Machine-learning estimates, not calculations

Fm3̄m Pd(110) grown on C2/m As₂Te₃(100); ML-estimated r²SCAN+rVV10 (remark: this method failed a lab check: work of separation); work of separation: 2.4 J/m²
Pm3̄n Mo₃Si(100) grown on Pnma Ca₂Sn(100); ML-estimated r²SCAN+rVV10 (remark: this method failed a lab check: work of separation); work of separation: 2.1 J/m²